Surrogate-model predictions for materials that may not exist (not calculations)

| crystal | symmetry | case | theory | result |
|---|---|---|---|---|
| cubic CaCuGaY(331) | F-43m, No. 216 | - | ML-BEEF-vdW, on RPBE's structures | E_ads of OH (BEEF-vdW) -2.1 eV |
| orthorhombic CuPtSr(101) | Imma, No. 74 | - | ML-r2SCAN meta-GGA | r2SCAN-calculated hydrogen adsorption energy ΔE_H -0.8 eV |
| triclinic Be3CdSe8Zn4(01-1) | P1, No. 1 | - | an ML model of the study of adsorption in HSE06+D4 (starting from r²SCAN's structures) | CO adsorption energy (HSE06+D4) -0.6 eV |
| monoclinic N5Ta6Te10W3(100) | C2/c, No. 15 | - | ML-RPBE | N adsorption energy (RPBE) 1.8 eV |
| Mo2Co3Ge | P63/mmc | (0001) surface | ML-RPBE | N adsorption energy (RPBE) -0.9 eV |
| orthorhombic CrCuSe4Ti(011) | Imma, No. 74 | - | ML-RPBE | E_ads of OH (RPBE) -0.2 eV |
| orthorhombic CdNa2NiSb2(001) | Pna2_1, No. 33 | - | an ML model of the study of adsorption in HSE06 (starting from r²SCAN's structures) | hybrid-DFT (HSE06) adsorption energy for *O 0.9 eV |
| C2InTi3 MAX phase(0001) | - | - | ML-r2SCAN meta-GGA | r2SCAN-calculated chlorine adsorption energy ΔE_Cl -3.4 eV |
| monoclinic Ca3Ga3Pd(11-1) | C2/m, No. 12 | - | ML-RPBE | S adsorption energy (RPBE) -2.3 eV |
| Hf2CoGe2 | C2/m | (20-1) surface | an ML model of the study of adsorption in HSE06+D4 (starting from r²SCAN's structures) | O adsorption energy (HSE06+D4) -1.7 eV |
| triclinic AgIr8Li7O48Sr16(001) | P1, No. 1 | - | ML-r2SCAN meta-GGA | r2SCAN-calculated hydrogen adsorption energy ΔE_H -2.0 eV |
| orthorhombic AgAl2Sc(102) | P2_12_12_1, No. 19 | - | ML-RPBE | Cl adsorption energy (RPBE) -2.0 eV |
| orthorhombic AgP2 (silver diphosphide) | Pcca, No. 54 | (012) slab | an ML model of the study of adsorption in HSE06 (starting from r²SCAN's structures) | E_ads of CO (HSE06) -0.4 eV |
| GaAl3Sb4 | I-42m | (102) surface | ML-RPBE | C adsorption energy (RPBE) 4.0 eV |
| tetragonal BiIn2Pt9(113) | P4/mmm, No. 123 | - | an ML model of the study of adsorption in HSE06 (starting from r²SCAN's structures) | E_ads of NH3 (HSE06) -0.8 eV |
| orthorhombic Cu3S2Te(110) | Cmc2_1, No. 36 | - | an ML model of the study of adsorption in HSE06 (starting from r²SCAN's structures) | hybrid-DFT (HSE06) adsorption energy for *O 1.9 eV |
| monoclinic HfMg3Ni7O13(001) | P2_1, No. 4 | - | an ML model of the study of adsorption in HSE06 (starting from r²SCAN's structures) | hybrid-DFT (HSE06) adsorption energy for *H -1.7 eV |
| orthorhombic In2NiY(010) | Cmcm, No. 63 | - | ML-RPBE | H adsorption energy (RPBE) -0.2 eV |
| In25Se24 | Cm | (010) surface | an ML model of the study of adsorption in HSE06 (starting from r²SCAN's structures) | hybrid-DFT (HSE06) adsorption energy for *H -0.2 eV |
| Ba2LaReO6 | P-1 | (10-1) surface | ML-r2SCAN meta-GGA | r2SCAN-calculated hydrogen adsorption energy ΔE_H -0.4 eV |
| orthorhombic Fe2In4S9(010) | Cmc2_1, No. 36 | - | an ML model of the study of adsorption in HSE06 (starting from r²SCAN+rVV10's structures) | E_ads of OH (HSE06) 1.2 eV |
| rhombohedral AlBi2Se4(0001) | R-3m, No. 166 | - | ML-RPBE | E_ads of CO (RPBE) 0.0 eV |
| orthorhombic As4Co3Sn3(102) | Pbca, No. 61 | - | an ML model of the study of adsorption in HSE06 (starting from r²SCAN's structures) | E_ads of OH (HSE06) -0.1 eV |
| ScRh6Al5 | Cmmm | (041) surface | ML-r2SCAN meta-GGA | r2SCAN-calculated adsorption energy E_ads for OOH 2.2 eV |